# Estimates from a network trained on simulations for known or invented materials

| Formula | Space group | Case | Theory | Surface formation energy [J/m^2] |
|---|---|---|---|---|
| Sc3Fe2Al3 | Cmcm | (100) surface | ML-r²SCAN | 1.6 |